# Surrogate-model predictions for materials that may not exist (not calculations)

crystal; functional; dens. [g/cm^3]
a-GaAs (atomic ratio Ga:As = 44:56); an ML model of a learned potential; 4.77
amorphous Si28Ge28S20Se24; an ML model of a learned potential; 3.32
a-Y–Si–Al–O–N (16.1 at.% Y, 15.3 at.% Si, 8.8 at.% Al, 43.7 at.% O and 16.2 at.% N); an ML model of a learned potential; 3.90
a-Si–Y–Al–O–N (29.7 at.% Si, 3.5 at.% Y, 2.1 at.% Al, 58.2 at.% O and 6.5 at.% N); an ML model of a learned potential; 2.61
a-Si–Ta–Ti–O–N (16.9 at.% Si, 10.4 at.% Ta, 7.3 at.% Ti, 47.8 at.% O and 17.7 at.% N); an ML model of a learned potential; 4.45
a-Si–Ta–Ti–O (26 at.% Si, 4.9 at.% Ta, 1.6 at.% Ti and 67.5 at.% O); an ML model of a learned potential; 2.94
a-GeSiSbSe (atomic ratio Ge:Si:Sb:Se = 20:14:19:47); an ML model of a learned potential; 4.35
a-GaGeSbSe (atomic ratio Ga:Ge:Sb:Se = 13:5:12:70); an ML model of a learned potential; 4.66
amorphous Si71Mg23Ta6 oxide; an ML model of a learned potential; 2.70
amorphous Ge87Mg13 oxynitride with 32% N; an ML model of a learned potential; 3.79
amorphous Si21Ge4Se75; an ML model of a learned potential; 3.36
a-Si–Ti–O (26 at.% Si, 7.3 at.% Ti and 66.7 at.% O); an ML model of a learned potential; 2.39